Output of a DFT surrogate for real and hypothetical materials (not first-principles results):

| Formula | Functional | Specific interfacial energy [J/m²] |
|---|---|---|
| Fe3Pt contact on ZnO (0001) | ML-r²SCAN | 1.99 |